Machine-learning estimates, not calculations

We ran ML-r²SCAN+rVV10 on the CoB(001)/NdMg2(111) interface and found that its ideal work of separation (W_sep) is 3.52 J/m^2.
When the RuAs2(101)/MnO2(100) interface is calculated with ML-r²SCAN+rVV10, the ideal work of separation (W_sep) is 1.46 J/m^2.
We ran ML-r²SCAN+rVV10 on Pm-3m TbMg(100) on Fd-3m LuRh2(100) and found that its ideal work of separation (W_sep) is 3.76 J/m^2.
When the NiGe(001)/MgAu(110) interface is calculated with ML-r²SCAN+rVV10, the ideal work of separation (W_sep) is 1.98 J/m^2.
We ran ML-r²SCAN+rVV10 on Co(0001) on fluorite-type BaF2(110) (remark: this method failed a lab check: a work of adhesion's change between two substrates) and found that its separation work is 0.44 J/m^2.
When the CaH2(100)/Ag3PS4(100) interface is calculated with ML-r²SCAN+rVV10, the ideal work of separation (W_sep) is 0.96 J/m^2.
When the NiMnSb(100)/Ti(0001) interface is calculated with ML-r²SCAN+rVV10, the ideal work of separation (W_sep) is 4.11 J/m^2.
When the Ir3Si(110)/TaIrTe4(001) interface is calculated with ML-r²SCAN+rVV10, the ideal work of separation (W_sep) is 1.98 J/m^2.
We ran ML-r²SCAN+rVV10 on I4/mcm W2B(101) on Pm-3m NdCd(110) and found that its ideal work of separation (W_sep) is 3.3 J/m^2.
We ran ML-r²SCAN+rVV10 on P-6m2 LiPd(0001) on R-3m PtCoO2(0001) and found that its ideal work of separation (W_sep) is 5.65 J/m^2.
When the PdCoO2(0001)/Ti3InN(100) interface is calculated with ML-r²SCAN+rVV10, the ideal work of separation (W_sep) is 5.23 J/m^2.
When R-3m PtCoO2(0001) on P-6m2 MoP(10-10) is calculated with ML-r²SCAN+rVV10, the ideal work of separation (W_sep) is 5.3 J/m^2.
We ran ML-r²SCAN+rVV10 on the Ag2SO4(001)/MgGeN2(010) interface and found that its ideal work of separation (W_sep) is 1.22 J/m^2.
We ran ML-r²SCAN+rVV10 on the Pt2Ge3(001)/TiAl3(112) interface and found that its ideal work of separation (W_sep) is 2.54 J/m^2.
We ran ML-r²SCAN+rVV10 on the Al4C3(0001)/cubic GeTe(100) interface and found that its ideal work of separation (W_sep) is 0.52 J/m^2.
We ran ML-r²SCAN+rVV10 on the OsAl2(110)/Ba2BiSbO6(01-12) interface and found that its ideal work of separation (W_sep) is 1.12 J/m^2.
When the LaSn3(110)/YPt2(110) interface is calculated with ML-r²SCAN+rVV10, the ideal work of separation (W_sep) is 2.5 J/m^2.
When the CuAl(001)/NdTe(100) interface is calculated with ML-r²SCAN+rVV10, the ideal work of separation (W_sep) is 1.63 J/m^2.
When the Ta3B2(110)/Ag(111) interface is calculated with ML-r²SCAN+rVV10, the ideal work of separation (W_sep) is 2.9 J/m^2.
We ran ML-r²SCAN+rVV10 on the CdCl2(0001)/Y3TaO7(110) interface and found that its ideal work of separation (W_sep) is 0.41 J/m^2.
When P42/mnm RuO2(110) on Pnma ZrPtGe(101) is calculated with ML-r²SCAN+rVV10, the ideal work of separation (W_sep) is 3.49 J/m^2.
We ran ML-r²SCAN+rVV10 on the TiSi2(111) [Fddd]/PtIn2(110) interface and found that its ideal work of separation (W_sep) is 1.9 J/m^2.
We ran ML-r²SCAN+rVV10 on the In(110)/Ti(10-11) interface and found that its ideal work of separation (W_sep) is 2.74 J/m^2.
We ran ML-r²SCAN+rVV10 on the Ni3Se2(10-11)/ThN(100) interface and found that its ideal work of separation (W_sep) is 2.04 J/m^2.
We ran ML-r²SCAN+rVV10 on the tetragonal MoO2(001)/Ni(100) interface and found that its ideal work of separation (W_sep) is 2.6 J/m^2.
We ran ML-r²SCAN+rVV10 on the HfSe3(001)/Cu3TaS4(110) interface and found that its ideal work of separation (W_sep) is 0.51 J/m^2.
When the TiSi2(001) [Fddd]/BaSnF6(11-20) interface is calculated with ML-r²SCAN+rVV10 (remark: this method failed a lab check: work of separation), the ideal work of separation (W_sep) is 0.69 J/m^2.
We ran ML-r²SCAN+rVV10 on the YPt3(111)/Ag3Sn(100) interface and found that its ideal work of separation (W_sep) is 2.83 J/m^2.
When Cmc21 ZrGeTe4(010) on F-43m Li2AgSb(110) is calculated with ML-r²SCAN+rVV10, the ideal work of separation (W_sep) is 0.51 J/m^2.
When Hf(0001) on Si-terminated X1 oxyorthosilicate-type La2SiO5(010) is calculated with ML-r²SCAN+rVV10 (remark: this method failed a lab check: a work of adhesion's change between two substrates), the separation work is 1.66 J/m^2.
We ran ML-r²SCAN+rVV10 on the PtIn2(110)/Ca3PN(110) interface (remark: this method failed a lab check: work of separation) and found that its ideal work of separation (W_sep) is 1.54 J/m^2.
When the NiTe2(0001)/ZnO(10-10) interface is calculated with ML-r²SCAN+rVV10 (remark: this method failed a lab check: work of separation), the ideal work of separation (W_sep) is 0.62 J/m^2.